Estimates, from a fitted model

For each compound: ML-estimated refractive index; ML-estimated Debye temperature [kelvin]; ML-estimated band gap [eV]; ML-estimated atomic volume Ω [Å³/atom]
BKO6Ti2: 2.09 571 3.52 11.91
Gd5Ho3O12: 1.96 377 5.28 15.29
As6H4HfO27S4: 1.69 301 5.08 13.04
Na2CuRuO4: 2.56 400 0.88 11.35
ZnO0.9N0.1: 2.00 415 2.83 12.23
F6H8N2Sn (P-3m1): 1.45 328 6.91 8.80
VH9N2O4: 1.68 398 3.62 8.21
Ge2LiO6Sc: 1.79 518 5.49 11.79
MgO6Si2Sr: 1.67 592 7.65 11.64
Cl14K4W2Zn: 1.71 175 1.74 26.4
Pb0.516Ca0.2786Cd0.1194Sr0.085F2: 1.65 270 5.71 15.32
Ba0.96Fe0.04O: 2.00 273 3.26 20.9
Zn1.007Te0.8505S0.0945Sb0.049: 2.81 232 1.96 27.2
BEuMoO6: 2.01 412 3.12 12.00
Cl10Eu3Li: 1.85 210 2.87 23.8
NH4FeF3 (Pm-3m): 1.49 416 3.97 8.93
Na3Ti0.96Al0.04F6 (P2_1/c): 1.38 412 2.95 12.83
CdF4Rb2: 1.44 254 6.64 19.06
BiBrF8: 1.62 175 3.77 16.02
F2: 1.41 157 6.13 15.15
Cl21Cs3K4Pd3Re2: 1.81 151 1.61 28.1
Ca2O5Sb2 (P-1): 1.97 303 3.39 16.80
Pm2S3 (promethium(III) sulfide) (Im-3m): 2.83 308 2.76 22.7
LiLu0.995Ho0.005H4: 2.37 451 2.89 9.06